{"compound": "MgRh₂O₄", "space_group": "Pnma, orthorhombic", "method": "ML-HSE06", "high-frequency dielectric constant": 6.45}
{"compound": "K₈InGaSnHgAs₁₀", "space_group": "P1̄, triclinic", "method": "ML-r2SCAN", "r2SCAN-calculated ε_inf": 6.67}
{"compound": "KBrCl₆", "space_group": "R3̄m, rhombohedral", "method": "ML-HSE06", "high-frequency dielectric constant": 3.95}
{"compound": "Li₃Ti₄RhPt₃In₃Sn", "space_group": "R3m, rhombohedral", "method": "ML-HSE06, on the structure from r2SCAN+rVV10", "high-frequency dielectric constant (HSE06)": 19.3}
{"compound": "La₂Hf₂O₅S₂", "space_group": "I4/mmm, tetragonal", "method": "ML-HSE06", "high-frequency dielectric constant": 4.57}
{"compound": "Ga₂ZrO₅", "space_group": "P4/mmm, tetragonal", "method": "ML-r2SCAN", "high-frequency dielectric constant": 4.00}
{"compound": "Rb₃Sb", "space_group": "P6₃/mmc, hexagonal", "method": "ML-r2SCAN and r2SCAN+rVV10", "high-frequency dielectric constant": 6.38}
{"compound": "NaTl₇Ga₈Te₁₆", "space_group": "I4̄2d, tetragonal", "method": "ML-r2SCANh", "high-frequency dielectric constant": 9.8}
{"compound": "ZnSc₂GeN₄", "space_group": "Cmc2₁, orthorhombic", "method": "ML-r2SCAN", "r2SCAN-calculated ε_inf": 7.02}
{"compound": "Mg₂TaNbO₈", "space_group": "Cm, monoclinic", "method": "ML-HSE06", "high-frequency dielectric constant": 3.68}
{"compound": "CsCeTeS", "space_group": "P-6m2", "method": "ML-HSE06", "high-frequency dielectric constant": 4.95}
{"compound": "ordered Mg₀.₇₅Zn₀.₂₅Te", "space_group": "Pmn2₁, orthorhombic", "method": "ML-r2SCAN", "high-frequency dielectric constant": 5.51}
{"compound": "Mg₂Sn₃O₈", "space_group": "C2/m, monoclinic", "method": "ML-HSE06", "high-frequency dielectric constant": 3.31}
{"compound": "MnSe", "space_group": "F4̄3m, cubic", "method": "ML-r2SCAN", "r2SCAN-calculated ε_inf": 5.62}
{"compound": "BiO(OK)", "space_group": "P21/m", "method": "ML-r2SCAN and HSE06", "high-frequency dielectric constant": 3.65}
{"compound": "Cs₄Cu₆S₅", "space_group": "P31m, trigonal", "method": "ML-HSE06", "high-frequency dielectric constant": 3.66}
{"compound": "CsSr₂Li₄U₂O₁₀", "space_group": "Immm, orthorhombic", "method": "ML-HSE06", "high-frequency dielectric constant": 3.47}
{"compound": "KScSi₂O₆", "space_group": "C2/c, monoclinic", "method": "ML-r2SCAN", "high-frequency dielectric constant": 2.99}
{"compound": "Fe9Ga7O24", "space_group": "P1", "method": "ML-HSE06", "high-frequency dielectric constant": 4.59}
{"compound": "K₂HAsPd₄·6H₂O", "space_group": "Cc, monoclinic", "method": "ML-r2SCAN", "high-frequency dielectric constant": 4.74}
{"compound": "CrO2F2", "space_group": "P21/c", "method": "ML-r2SCAN and r2SCAN+rVV10", "high-frequency dielectric constant": 3.04}
{"compound": "LaTiVO₆", "space_group": "Pna2₁, orthorhombic", "method": "ML-r2SCAN", "high-frequency dielectric constant": 5.94}
{"compound": "YOF", "space_group": "F4̄3m, cubic", "method": "ML-r2SCAN", "r2SCAN-calculated ε_inf": 3.27}
{"compound": "Sb₂OSeS", "space_group": "P1̄, triclinic", "method": "ML-HSE06+D3", "high-frequency dielectric constant": 8.6}